Estimates from a network trained on simulations for materials that may not exist (not simulated directly)

formula  method  remark  work of separation per unit area [J/m^2]
hexagonal Hf(10-10) grown on tetragonal NbAs(001)  ML-r²SCAN+rVV10  this method failed a lab check  4.53
tetragonal TiH2(101) grown on cubic TbHg(100)  ML-r²SCAN+rVV10  this method failed a lab check  2.25
trigonal Ta2C(01-11) grown on fcc Cu(111), coincidence cell 2  ML-r²SCAN+rVV10  this method failed a lab check  3.48
P63/mmc Hf(10-11) on Pm-3m YPd3(110)  ML-r²SCAN+rVV10  this method failed a lab check  4.50
hexagonal Nb4AlC3(0001) grown on L12 CuAu3(111)  ML-r²SCAN+rVV10  this method failed a lab check  3.95
rhombohedral InF3(10-14) grown on cubic AgCl(110), coincidence cell 2  ML-r²SCAN+rVV10  this method failed a lab check  0.82
cubic NiAl(110) grown on tetragonal Zr2Ni(101)  ML-r²SCAN+rVV10  this method failed a lab check  3.44
cubic BaSnO3(100) grown on monoclinic Ag2ZnSiO4(010)  ML-r²SCAN+rVV10  this method failed a lab check  1.61
chalcopyrite CaGeN2(001) grown on tetragonal AlInAs2(112) [zincblende (110)]  ML-r²SCAN+rVV10  this method failed a lab check  1.65
tetragonal AgInSe2(110) grown on tetragonal Sr3SiO5(110)  ML-r²SCAN+rVV10  this method failed a lab check  0.92
MAX-phase Zr2InN(0001) grown on cubic ZrO2(111)  ML-r²SCAN+rVV10  this method failed a lab check  2.30
I4/mcm W5Si3(110) on Pna21 MgSiN2(010)  ML-r²SCAN+rVV10  this method failed a lab check  2.48
monoclinic Cu2SnS3(010) grown on tetragonal SnO2(100)  ML-r²SCAN+rVV10  this method failed a lab check  0.80
cubic TaC(100) grown on cubic Li2Te(111)  ML-r²SCAN+rVV10  this method failed a lab check  0.62
P-3m1 Ag2F(01-11) on Pnma CuSbS2(001)  ML-r²SCAN+rVV10  this method failed a lab check  0.79
cubic SrN2O6(100) grown on trigonal Pr2O2S(01-11)  ML-r²SCAN+rVV10  this method failed a lab check  0.42